Machine-learning estimates for known or invented materials.

We ran ML-r2SCAN on rhombohedral CrO3 [R3c] and found that its summed IR intensity ΣI_IR is 3167 km/mol.
When rhombohedral MgSiAsP [R3] is calculated with ML-r2SCAN, the summed IR intensity ΣI_IR is 1668 km/mol.
When monoclinic H(TeO3)F [P2_1/c] is calculated with ML-r2SCAN+U and HSE06, the summed IR intensity ΣI_IR is 6488 km/mol.
We ran ML-r2SCAN on cubic Fr4Al3Pb3O12Br [P-43n] and found that its summed IR intensity ΣI_IR is 13072 km/mol.
We ran ML-r2SCAN+rVV10 and r2SCAN on triclinic Mg5Se4S [P1] and found that its summed IR intensity ΣI_IR is 2964 km/mol.
We ran ML-r2SCAN and HSE06 on rhombohedral CuHVO4 [R-3] and found that its summed IR intensity ΣI_IR is 7804 km/mol.
We ran ML-r2SCAN on FrF [Fm-3m] and found that its summed IR intensity ΣI_IR is 333 km/mol.
We ran ML-r2SCAN and HSE06 on Ba2Fe(PO4)2 [I41/amd] and found that its summed IR intensity ΣI_IR is 8722 km/mol.
We ran ML-r2SCAN+U+rVV10 and HSE06 on triclinic CsScH4P4O14 [P-1] and found that its summed IR intensity ΣI_IR is 28364 km/mol.
When tetragonal NdSm3C2N4O4 [P-4] is calculated with ML-r2SCAN, the summed IR intensity ΣI_IR is 16095 km/mol.
When monoclinic Fe(BrO3)F [P2_1/c] is calculated with ML-r2SCAN+U and HSE06, the summed IR intensity ΣI_IR is 2687 km/mol.
When cubic Mg3Ti3Sb8Pd6 [I-43d] is calculated with ML-r2SCAN, the summed IR intensity ΣI_IR is 5362 km/mol.
When monoclinic AgF3 [P2_1/m] is calculated with ML-PBEsol+U, the summed IR intensity ΣI_IR is 841 km/mol.
We ran ML-r2SCAN+rVV10 and r2SCAN on hexagonal YCuAuCl7 [P6_3/m] and found that its summed IR intensity ΣI_IR is 1284 km/mol.
When Cs2AlTi2BO8 [I-42d] is calculated with ML-r2SCAN, the summed IR intensity ΣI_IR is 13573 km/mol.
We ran ML-r2SCAN on orthorhombic Be2SiSe4 [Pnma] and found that its summed IR intensity ΣI_IR is 2976 km/mol.